Machine-learning estimates, not calculations

surrogate r2SCAN+rVV10 predicts that trigonal MgBe2N2(0001) grown on cubic GaAs(111)A has an interface separation energy of 0.52 J m⁻².